Estimates for ideal, clean interfaces

Compound, Theory, Remark, Result
beryllium(0001) coating on zinc gallate (001), ML-predicted r²SCAN+rVV10, this method failed a lab check: a work of adhesion's change between two substrates, work of separation (WoS) 1.06 J/m^2
niobium-germanium(111) [Pm3̄n] on top of antimony(0001) [R3̄m], ML-predicted r²SCAN+rVV10, -, work of interfacial separation 2.28 J/m^2
Cmcm LaRh(010) on Fm-3m SnTe(100), ML-predicted r²SCAN+rVV10, this method failed a lab check: work of separation, work of interfacial separation 1.58 J/m^2
Fd-3m YIr2(100) on Fm-3m ThN(100), ML-predicted r²SCAN+rVV10, -, work of interfacial separation 3.19 J/m^2